Surrogate-model predictions for real and hypothetical materials.

Within ML-r²SCAN, SrNb2Au [R-3m] is found to have an elastic constant (C33) of 103 GPa.

the Li-La-Ga compound LiLaGa<sub>4</sub> [P-6m2] was studied in ML-r²SCAN, where its elastic constant (C33) equals 117 GPa.

the La-Ag-Bi compound La<sub>2</sub>AgBi [Cmcm] was studied in ML-r2SCAN+rVV10, where its elastic constant (C33) equals 78 GPa.

Within ML-r2SCAN+rVV10, GeTe3 [P21/c] is found to have an elastic constant (C33) of 33 GPa.

Within ML-r2SCAN+U, Ca2CoAsO6 [P21/c] is found to have an elastic constant (C33) of 316 GPa.

the Mn-Co-In-Ga compound Mn<sub>2</sub>Co<sub>4</sub>InGa [P4/mmm] was studied in ML-r²SCAN, where its elastic constant (C33) equals 237 GPa.

Hf<sub>8</sub>Ge<sub>4</sub>PdRh<sub>3</sub> [P2<sub>1</sub>2<sub>1</sub>2] was studied in ML-r²SCAN, where its elastic constant (C33) equals 228 GPa.

BiLa<sub>6</sub>Se<sub>3</sub>F<sub>2</sub> [C2/m] was studied in ML-r2SCAN+rVV10, where its elastic constant (C33) equals 97 GPa.

TiTaN<sub>3</sub> (titanium tantalum nitride) [C2/c] was studied in ML-r²SCAN, where its elastic constant (C33) equals 438 GPa.

Within ML-r²SCAN, the Ca-Mg-Ga-Sn compound Ca<sub>18</sub>Mg<sub>12</sub>Ga<sub>5</sub>Sn<sub>5</sub> [P-3m1] is found to have an elastic constant (C33) of 74 GPa.

the Ta-Mo-Rh compound Ta<sub>3</sub>Mo<sub>2</sub>Rh [P4/mmm] was studied in ML-r²SCAN, where its elastic constant (C33) equals 384 GPa.

NaLiO (sodium lithium oxide) [I4/mmm] was studied in ML-r²SCAN, where its elastic constant (C33) equals 109 GPa.

Within ML-r2SCAN+rVV10, Sr<sub>3</sub>LaSi<sub>4</sub> (strontium lanthanum silicide) [Cmmm] is found to have an elastic constant (C33) of 104 GPa.

Zn<sub>14</sub>Ti<sub>43</sub>Ge<sub>2</sub>C<sub>7</sub> [P4/mmm] was studied in ML-r²SCAN, where its elastic constant (C33) equals 227 GPa.

ScPt6Au [P4/mmm] was studied in ML-r²SCAN, where its elastic constant (C33) equals 294 GPa.

Th2N2Se [P-3m1] was studied in ML-r²SCAN, where its elastic constant (C33) equals 201 GPa.

Within ML-r²SCAN, the Ba-Sc-Ir-Ag compound Ba<sub>2</sub>ScIr<sub>4</sub>Ag<sub>3</sub> [P-4m2] is found to have an elastic constant (C33) of 124 GPa.

Within ML-r²SCAN, BaLaInSi<sub>4</sub>Sn [Cm] is found to have an elastic constant (C33) of 95 GPa.

Within ML-r²SCAN, BaSn<sub>15</sub>PPt<sub>6</sub> [P4mm] is found to have an elastic constant (C33) of 127 GPa.

Within ML-r²SCAN, the Ba-Ni-Pd-Ag compound Ba<sub>6</sub>NiPdAg<sub>2</sub> [R3] is found to have an elastic constant (C33) of 28 GPa.

Within ML-r2SCAN+rVV10, Ba<sub>2</sub>PdAs<sub>2</sub> (barium palladium arsenide) [C2/m] is found to have an elastic constant (C33) of 87 GPa.

Mg<sub>2</sub>V<sub>4</sub>NiO<sub>13</sub> (magnesium vanadium nickel oxide) [R3m] was studied in ML-r2SCAN+U, where its elastic constant (C33) equals 162 GPa.

Within ML-r²SCAN, Mg<sub>2</sub>CdZnSe<sub>4</sub> (magnesium cadmium zinc selenide) [I-42m] is found to have an elastic constant (C33) of 66 GPa.

YbMn<sub>3</sub>NiGe<sub>3</sub> (ytterbium manganese nickel germanide) [R-3m] was studied in ML-r²SCAN, where its elastic constant (C33) equals 158 GPa.

In<sub>2</sub>W<sub>3</sub>O<sub>12</sub> (indium tungsten oxide) [Pnn2] was studied in ML-r²SCAN, where its elastic constant (C33) equals 68 GPa.

Sn5SbSe4 [I4/m] was studied in ML-r2SCAN+rVV10, where its elastic constant (C33) equals 125 GPa.

In2Cu2O5 [Pbcm] was studied in ML-r2SCAN+U, where its elastic constant (C33) equals 275 GPa.

Within ML-r2SCAN+rVV10, SbBO<sub>3</sub> [P2<sub>1</sub>/c] is found to have an elastic constant (C33) of 67 GPa.

RhNi<sub>3</sub>B (rhodium nickel boride) [P4mm] was studied in ML-r²SCAN, where its elastic constant (C33) equals 320 GPa.

SrLuMnSi<sub>2</sub> (strontium lutetium manganese silicide) [C2/m] was studied in ML-r²SCAN, where its elastic constant (C33) equals 131 GPa.

Within ML-r2SCAN+rVV10, ZrCl<sub>4</sub> (zirconium chloride) [Pbca] is found to have an elastic constant (C33) of 27 GPa.

the Ni-Pt-Pd compound NiPt<sub>4</sub>Pd<sub>5</sub> [P4/mmm] was studied in ML-r²SCAN, where its elastic constant (C33) equals 272 GPa.